| Crystal | Symmetry | System | Method | Remark | Result |
|---|---|---|---|---|---|
| Na6InSn | P4/mmm | - | ML-r2SCAN meta-GGA | - | localised surface plasmon Q factor (−ε1/ε2) for 633 nm light 0.8 |
| Hf4SnO10 | P-1 | - | ML-r²SCAN shifted to the HSE06 gap | - | energy at which direct absorption first reaches 10 per micrometre 6.0 eV |
| Hf3Bi25Ir2Rh30 | Cm | - | ML-r2SCAN meta-GGA | - | fraction of daylight transmitted by a 10-nm-thick film 22 % |
| CsAc2CuSe4 | Cmcm | - | ML-r²SCAN+rVV10 | - | F_vib including zero-point energy at 50 K 18 meV atom⁻¹ |
| La12YInCo3 | P4/mmm | - | ML-r2SCAN meta-GGA | - | charge-current spin polarization Pj 2 % |
| Cu3Ni3Se8 | R-3m | - | ML-r2SCAN meta-GGA | - | spin polarization at the Fermi level 32 % |
| KAl5Se8 | C2/m | - | ML-r²SCAN shifted to the HSE06 gap | - | coefficient of direct absorption for 589 nm light 0 per μm |
| CuMn2S4 | Cm | - | ML-r2SCAN meta-GGA | - | absolute spin polarisation at the Fermi level 94 % |
| ordered CoGa0.5Al0.5 | P4/mmm | - | ML-r2SCAN meta-GGA | - | bare Drude plasma energy 4.2 eV |
| Hf3NiIr2ZnGa2 | Amm2 | - | ML-r2SCAN meta-GGA | - | mean atomic volume 16 A^3/atom |
| Ti4PtAl11 | P4mm | - | ML-r2SCAN meta-GGA | - | lightness (L*) 79 |
| C16H6O10Rh2 | I4122 | - | ML-r²SCAN+rVV10 | - | longitudinal wave velocity 4.8 km/s |
| Ba2HfO4 | I4/mmm | H in an interstitial position, defect formation energy minimized over growth conditions | ML-r²SCAN with HSE06 band edges | further charges may be stable | formation energy at the VBM for charge state +1 -1.6 eV |
| CoNi14Ir | Amm2 | - | ML-r2SCAN meta-GGA | - | imaginary part of the interband dielectric function at 3 eV 13 |
| Ti2Ni3Zn | R-3m | - | ML-r2SCAN meta-GGA | - | reflectance at 550 nm 59 % |
| AlCo2B2 | I4/mmm | - | ML-r2SCAN meta-GGA | - | S-wave velocity VS 4.6 km/s |
| ZnLaPTe | R3m | - | ML-r²SCAN+rVV10 and r²SCAN | - | largest longitudinal piezoelectric charge coefficient 7 pC/N |
| Sr2GeZrS5 | Cmc2_1 | - | ML-r2SCAN meta-GGA | - | minimum phonon thermal conductivity 0.65 W/(m K) |
| Ac(IO3)3 | R-3 | - | ML-r²SCAN+rVV10 | - | maximum phonon gap 250 cm-1 |
| CsBSe2 | Cc | - | ML-r2SCAN meta-GGA | - | elastic stiffness C66 5 GPa |
| Sr2MnO3 | Cc | - | ML-r²SCAN+U | - | specific isochoric heat capacity cv at T = 298 K 0.47 kJ/(kg K) |
| Zr5Mn7 | P-1 | - | ML-r2SCAN meta-GGA | - | elastic stiffness C12 35 GPa |
| NaDyO2 | P2_1/c | - | ML-HSE06 hybrid DFT | - | high-frequency polarizability α∞ 5.6 Å³ per formula unit |
| NiTeO4 | I4_1md | - | ML-r²SCAN+U | - | largest local moment 1.7 μ_B |
| Zr2VTe6 | I4/m | - | ML-r²SCAN+rVV10 | - | S-wave velocity VS 1.6 km/s |
| Pd4Bi | P-421c | (100) surface | ML-r2SCAN meta-GGA | - | direction-averaged surface stress (tensile positive) 1.4 N/m |
| LaY3P2S2 | Pm | - | ML-r²SCAN+rVV10 | - | imaginary part of the interband dielectric function at 0.5 eV 11 |
| GaCuNiRh | Pmm2 | - | ML-r2SCAN meta-GGA | - | cohesive energy including spin-orbit coupling 4.4 eV per atom |
| MnVPbI6 | P21 | at 300 K | ML-r²SCAN+U+rVV10 | - | frequency at which the normalised accumulated lattice thermal conductivity reaches 90% 61 cm-1 |
| CsRbCuAs | Pmn21 | - | ML-r²SCAN shifted to the HSE06 gap | - | optical birefringence at 589 nm 0.9 |
| In3Ni2Sn3 | C2/m | - | ML-r2SCAN meta-GGA | - | predicted band gap including spin-orbit coupling 0.0 eV |
| Cu5Ni6Al | Immm | - | ML-r2SCAN meta-GGA | - | volume-normalised absorption cross-section of a small spherical particle in water over 700–1350 nm 4.6 μm²/μm³ |